Note: every value here is a machine-learned estimate of the named method's result; none was calculated or measured. Some random noise has been added.

With estimated HSE06, the binding energy Eb (neutral pair from neutral constituents, energy released on pairing) for the copper–bismuth complex (Cu_{Ge}–Bi_{Ge}) in diamond-cubic germanium is 1.3 eV.
We report the estimated HSE06 binding energy (positive if they attract) (between neutral defects) for a Pt–Zr defect pair (Pt<sub>i</sub>–Zr<sub>i</sub>) in diamond cubic Si as 0.9 eV.
The table lists the estimated HSE06 binding energy of the complex (energy cost of separating the pair) for neutral defects for Cr on Si's site next to interstitial Li in zinc-blende SiGe (F-43m, an ordered alloy) as 1.8 eV.
Density functional theory with estimated HSE06 puts the binding energy (positive if they attract) (between neutral defects) for the (Ta_i + C_Ge) complex in diamond-cubic Ge at 1.45 eV.
Density functional theory with estimated HSE06 puts the E_bind (> 0 is attractive) for neutral pair from neutral constituents for the cobalt–vacancy pair (Co_{Si}–V_{Si}) in silicon-I at 1.89 eV.
Within the estimated HSE06 approximation, the binding energy (positive if they attract) (between neutral defects) for Au on Si's site next to Se on Si's site in diamond cubic Si (Fd-3m) takes the value 2.05 eV.
Modelling a complex of one vacancy and one Zn and two Sn on adjoining lattice sites in α-Ge (remark: all defects neutral) with estimated HSE06, one finds that the total cluster binding energy is 2.0 eV.
At the estimated HSE06 level, the incremental interstitial binding energy for the vacancy-centred SbV cluster in diamond-cubic germanium after capturing interstitial Cl (remark: all defects neutral) is 2.54 eV.
The entry for the S–Pd complex (S_Ge–Pd_i) in diamond-cubic Ge (Fd-3m, No. 227) records the estimated HSE06 binding energy for neutral pair from neutral constituents (positive if bound) as 1.4 eV.
